Values estimated by a neural network for possibly hypothetical materials:

[ML-r2SCAN meta-GGA] Co3Ta2Sc2 [I4/mmm, #139]: Drude plasma frequency = 3.3 eV
[ML-r2SCAN+rVV10] Co4Th3S24Cl2 [P2/m, #10]: K0 = 34 GPa
[ML-G0W0 with spin-orbit coupling] HoNiBi [F-43m] (remark: 4f levels left out): estimated bandgap = 0.3 eV
[ML-r2SCAN+rVV10] Sb7Te [R3m, #160], Te_Sb + Sb_Te antisite pair, charge: 0: formation energy of a close antisite pair = 0.0 eV
[ML-r2SCAN meta-GGA] Al2Sr2Ge3 [C2/m, #12]: Drude plasma frequency = 2.2 eV
[ML-HSE06 with spin–orbit coupling] AlAs0.1875Sb0.8125/In0.3125Al0.5625Ga0.125Sb on In0.0625Al0.9375Sb(001) (remark: this method failed a lab check): conduction band lineup (In0.3125Al0.5625Ga0.125Sb measured from AlAs0.1875Sb0.8125) = 0.1 eV
[ML-r2SCAN meta-GGA] NiCa2Te4O10Cl2 [P-1, #2]: high-frequency dielectric constant ε∞ (r2SCAN) = 4.0
[ML-HSE06 hybrid DFT] CdMgS2(1-21) slab [P1, #1], from the bulk band edges: ionization potential (IP) = 7.0 eV
[ML-r2SCAN meta-GGA] V3Si/amorphous Al2O3 interface, with 2 interfacial O atoms per nm² (remark: a learned potential made the glass; this method failed a lab check): metal gate effective work function = 4.1 eV
[ML-r2SCAN meta-GGA] ZnZrAsN [Pmmn, #59]: estimated bandgap = 0.3 eV
[ML-r2SCAN meta-GGA] Zn8Pd2Ir(10-2) slab [P-1, #2]: workfunction = 4.5 eV
[ML-r2SCAN+rVV10 with HSE06 band edges] MgMoN2(10-12)/TlBiS2(01-12) heterojunction: valence band lineup (MgMoN2 measured from TlBiS2) = 0.6 eV
[ML-r2SCAN+rVV10 with HSE06 band edges] Fe(110) on a ZnF2(110) (rutile type) substrate: Schottky barrier to the conduction band = 1.7 eV
[ML-r2SCAN meta-GGA] amorphous Ge0.31Se0.28Te0.23Sb0.18 (remark: a learned potential made the glass): low-frequency dielectric constant = 29
[ML-r2SCAN meta-GGA] Ag(Sr) alloy at 400 K: Gibbs free energy of grain boundary segregation = -1.0 eV
[ML-r2SCAN+rVV10] C8H12Br4CuN6 [P21/c, #14]: hole mass = 7 m_0
[ML-r2SCAN meta-GGA] ZrGa2/O-terminated diamond(111) Schottky contact: γ_int = -4.9 J m-2
[ML-r2SCAN meta-GGA] amorphous W0.48Co0.26Pt0.22N0.04 (remark: a learned potential made the glass; the modulus is about 15% above a fully relaxed glass's): modulus of elasticity = 183 GPa
[ML-r2SCAN meta-GGA] Ga2ZnY2 [C2/m, #12]: estimated bandgap = 0.0 eV
[ML-HSE06 hybrid DFT] Cu2SiTe3(010) slab [Cc, #9], from the bulk band edges: ionization potential (IP) = 4.9 eV
[ML-r2SCAN meta-GGA] NiMo12Si3 [Pmmm, #47]: room-temperature resistivity = 40 μΩ cm
[ML-r2SCAN+U] VInSrO4 [I4mm, #107]: me* = 1.1 m_0
[ML-DD-RSH-CAM] YLaSe3 [Cmcm, #63], La_i (remark: further charges may be stable): (+/0) defect level above the top of the valence band = 1.3 eV
[ML-r2SCAN+rVV10 with HSE06 band edges] R-3m Bi(0001) on P-4m2 Si3Ge(210) [diamond structure (310)] (remark: this method failed a lab check): Schottky barrier to the conduction band = 0.5 eV
[ML-r2SCAN with HSE06's shift] amorphous Ta0.78Ga0.15Na0.07O2.21 (remark: a learned potential made the glass; this method failed a lab check): estimated Tauc-plot optical bandgap = 4.7 eV
[ML-r2SCAN meta-GGA] Ni(H) alloy at 450 K: Gibbs free energy of grain boundary segregation = -0.3 eV
[ML-r2SCAN meta-GGA] Be3P2 [P42/nmc, #137], at T = 300 K: phonon thermal conductivity of the isotopically pure crystal = 14 W/mK
[ML-r2SCAN meta-GGA] Ni3Sr3As4 [R-3, #148], Ni_As + As_Ni antisite pair, charge: 0: formation energy of a close antisite pair = 2.4 eV
[ML-r2SCAN+rVV10 with HSE06 band edges] 1L BiOBr/Re(0001) interface (remark: this method failed a lab check): Schottky barrier to the conduction band = -0.5 eV
[ML-r2SCAN meta-GGA] Ra2Sc2B4O11 [C2/c, #15], neutral V_B, in the boron-rich limit: formation energy = 8.8 eV
[ML-r2SCAN with HSE06's shift] amorphous Ge51Se11Te38 (remark: a learned potential made the glass; this method failed a lab check): estimated Tauc-plot optical bandgap = 0.4 eV
[ML-r2SCAN+rVV10] nesquehonite (MgCO3·3H2O): modulus of rigidity (G) = 19 GPa